Estimates, from a fitted model

For each compound: ML-estimated C11 [GPa]; ML-estimated Debye characteristic temperature [K]; ML-estimated enthalpy of formation ΔH_f [eV/atom]; ML-estimated volume per atom [Å³]
Ga<sub>0.95</sub>Mg<sub>0.2</sub>O<sub>0.8</sub>, 162 416 -1.8 14.15
GeGdMg, 135 301 -0.73 22.7
Cu<sub>3</sub>GeSe<sub>5</sub>, 76 228 -0.23 21.2
Ho<sub>7</sub>InNi<sub>4</sub>Ge<sub>12</sub>, 169 308 -0.73 18.67
V<sub>0.7</sub>Ni<sub>0.3</sub>, 276 458 -0.13 12.93
MnVO2 (space group R-3m), 252 542 -2.2 10.25
Fe<sub>3</sub>MgTa<sub>2</sub>O<sub>9</sub>, 269 446 -2.5 10.94
Al<sub>0.8</sub>Co<sub>6.32</sub>W<sub>0.8096</sub>Pr<sub>0.0704</sub>, 262 424 -0.09 11.78
Si<sub>0.9</sub>Sn<sub>0.1</sub>, 144 500 -0.01 21.2
Co0.6Mo0.4, 346 438 -0.04 12.49
Cu0.8Au0.2 (space group Fm-3m), 185 289 -0.05 12.85
YTiV, 106 266 0.00 20.7
Ni2O, 244 391 -0.62 10.00
CdGa, 76 175 -0.01 20.0
MgAlCu<sub>2</sub>, 128 382 -0.17 14.20
LaMg<sub>12</sub>Ru<sub>4</sub>, 112 336 -0.13 19.86